compound; space group; method; maximum phonon gap [cm⁻¹]
orthorhombic Rb6PtTe2; #71; ML-r²SCAN; 6
rhombohedral MgVO2; #166; ML-r2SCAN+U; 5
cubic Y4Hf3O12; #198; ML-r²SCAN; 41
orthorhombic Ba2CaAsP; #36; ML-r2SCAN+rVV10; 9
triclinic Pb2TaS4; #2; ML-r²SCAN; 28
rhombohedral MgHf(BO3)2; #148; ML-r²SCAN; 266
BeZnSi2As4; I-42m; ML-r²SCAN; 121
triclinic Sr2HfN3; #2; ML-r²SCAN; 78
SrCdNi2C4O12; P-1; ML-r2SCAN+U; 281
InAl3S4; P63mc; ML-r2SCAN+rVV10; 44
rhombohedral CuGeSSe; #160; ML-r²SCAN; 40
trigonal Ti2S3; #162; ML-r2SCAN+rVV10; 13